Values estimated by a neural network for possibly hypothetical materials (not first-principles results):

With ML-r²SCAN, we obtain for Th$_{4}$Mg [#87] a plasma frequency of 3.92 eV.
With ML-r²SCAN, we obtain for the (001) surface of Hf4ZrC4 [C2/m] a work function of 3.23 eV.
With ML-r2SCAN with HSE06's shift, we obtain for a-Zr$_{15.6}$La$_{11.9}$Hf$_{8.7}$O$_{58.7}$N$_{5.1}$ (remark: a learned potential made the glass; this method failed a lab check) a predicted Tauc gap of 4.15 eV.
With ML-r2SCAN+rVV10, we obtain for PuCsBr6 [P-31c] a hole mass of 7.8 m_e.
Calculations on MgTa$_{2}$Se$_{4}$ [#119] with ML-r²SCAN yield a plasma frequency of 1.37 eV.
Calculations on amorphous aluminum-germanium-tellurium (27 at.% Al, 42 at.% Ge and 31 at.% Te) with ML-r2SCAN+rVV10 (remark: a learned potential made the glass) yield a Young's modulus of 55 GPa.
With ML-r²SCAN, we obtain for Mg$_{6}$Pd$_{2}$Ag (0001) [#164] a work function of 3.54 eV.
With ML-r2SCAN+rVV10, we obtain for the Nb$_{2}$NiS$_{6}$ bilayer (remark: this method failed a lab check) a work of separation of 0.340 J/m².